Estimated by a model fitted to DFT

ML-predicted HSE06 gives Be on the In site paired with Zn at an In site in bixbyite In2O3 in Ia-3 a binding energy (positive if they attract) (Fermi level at mid-gap) of 0.45 eV.
ML-HSE06 predicts that Mg in place of one Ge atom next to substitutional Te on the O sublattice in quartz-type GeO2 has a pair binding energy at total charge +2 of 5.26 eV.